Machine-learning estimates, not calculations

Crystal; Method; Remark; Work of separation [J/m²]
AgLaOS(102) [P4/nmm] with an YGe3(010) [Cmcm] overlayer; estimated r2SCAN+rVV10; this method failed a lab check: work of separation; 1.7
Ag3AsS4(010) [Pmn2_1] with an AgCuS(100) [Cmcm] overlayer; estimated r2SCAN+rVV10; -; 0.6
Pt(100) [Fm-3m] with a NdMg2(110) [Fd-3m] overlayer; estimated r2SCAN+rVV10; -; 4.5
P4/mmm FePt(001) on Pnma Ni2Si(101); estimated r2SCAN+rVV10; -; 4.4
Y(0001) bonded to Si3N4(10−10) (β-silicon nitride type); estimated r2SCAN+rVV10; this method failed its lab check; 3
K2Se3(100) [Cmc2_1] with a TiTc(110) [Pm-3m] overlayer; estimated r2SCAN+rVV10; this method failed a lab check: work of separation; 2.4
Fm-3m K2O(111) on I4/mmm Dy2O2Te(101); estimated r2SCAN+rVV10; -; 0.6
K2PtCl4(201) [P4/mmm] with a HoHg(100) [Pm-3m] overlayer; estimated r2SCAN+rVV10; this method failed a lab check: work of separation; 1.9
Sn(100) [I4_1/amd] with a VNi3(101) [I4/mmm] overlayer; estimated r2SCAN+rVV10; -; 3.4
Li3P(0001) [P6_3/mmc] with a Ba3In2O6(001) [I4/mmm] overlayer; estimated r2SCAN+rVV10; -; 1
InN(0001)B [P6_3mc] with a PtTe(0001) [R-3m] overlayer; estimated r2SCAN+rVV10; this method failed a lab check: work of separation; 0.9